The numbers that follow are not calculations or measurements: all are machine-learned estimates of what the specified method would give. Some random noise has been added.

Based on estimated r2SCAN, the segregation energy (final minus initial energy as the dopant leaves the semiconductor interior for the best interface site) for interstitial Ni at the junction of NiGe and Si(110) (remark: an idealized interface) is estimated at -1.70 eV.
For the work of separation (relaxed separated slabs minus the joined interface, per unit area, with the impurity on its preferred side) of Zr-ended ZrB2(0001) (aluminium diboride structure) covered first with 0.50 ML of S and then with Ba(110) (remark: this method has passed no lab check, and failed one on pairs that react), estimated r2SCAN+rVV10 yields 1.9 J/m².
For SiGe with Ag at an interstitial site sitting right next to Br on the Si sublattice (remark: all defects neutral), the defect-defect binding energy at the estimated HSE06 level of theory is 1.7 eV.
For the CuPd(110)/rhombohedral perovskite-type LaAlO3(10-14) boundary decorated with 7.4e14 H atoms per square centimetre (remark: not checked against measurements), the estimated r2SCAN relaxed interfacial work of separation is 0.7 J/m².
Question: For the nearest-neighbour pair of Cd occupying one Si site and one Ba atom in place of a host Ge atom in SiGe, ordered as zinc blende (the real alloy is random), what is the binding energy (neutral pair relative to its separate neutral parts, positive if bound) in estimated HSE06? Answer: about 1.25 eV.
For the binding energy (drop in energy from two distant neutral defects to one neutral pair) of the nearest-neighbour pair of one F atom in an interstitial position and Al at an interstitial site in ZnTe (F-43m), estimated HSE06 yields 2.7 eV.
The table lists the estimated HSE06 pair binding energy (neutral charge states, negative if unbound) for a complex of Sb at a site normally held by O and the Cl_O substitutional defect at nearest-neighbour separation in cuprite Cu2O as 1.49 eV.
As for an interstitial Li atom attached to a cluster of one N substituted next to a vacancy in Si, the attachment energy (one extra neutral interstitial joining a neutral cluster, positive if bound) with estimated HSE06 comes out at 2.3 eV.
This section concerns the first-neighbour pair formed by an interstitial Au atom and Br substituting for Si in Si (Fd-3m), whose pairing energy (isolated neutral defects minus neutral pair, positive if bound) in estimated HSE06 is 2.51 eV.
Here the dopant segregation energy (best interface site relative to the semiconductor interior, negative if the interface is preferred) for the W_i defect at the boundary between SiGe(110) and a film of Ca5Ge3 (remark: an idealized interface) is given by estimated r2SCAN as about -0.9 eV.
The estimated r2SCAN value of the segregation energy for an extra Fe atom between lattice sites at the plane of contact between PdGa and Si(111) (remark: an idealized interface) is -1.6 eV.
Estimated r2SCAN predicts the relaxed work of separation (impurity left on the energetically preferred surface) for the Al(111)/Al-ended AlB2(0001) (aluminium diboride structure) interface with 12.9 Cl atoms per square nanometre (remark: not checked against measurements) to be about 0.1 J/m2.
Note on the Pt interstitial added to a vacancy whose nearest neighbours include one Zn in silicon (remark: all defects neutral): incremental interstitial binding energy with estimated HSE06 is 4.3 eV.
Our estimated HSE06 estimate of the pair stabilization energy (energy saved by combining two neutral defects into a neutral complex) for a substitutional Ru atom and one Na atom in an interstitial position on neighbouring sites in germanium is 0.7 eV.
The estimated HSE06 result for the interstitial trapping energy of a vacancy decorated with four C on adjacent substitutional sites in silicon with an interstitial Cl atom attached (remark: all defects neutral) is about 3.4 eV.
The estimated HSE06 complex binding energy (sum of the two neutral formation energies minus that of the neutral pair) for the Ga vacancy in InGaAs2 after capturing the Ta_i defect is 3.6 eV.
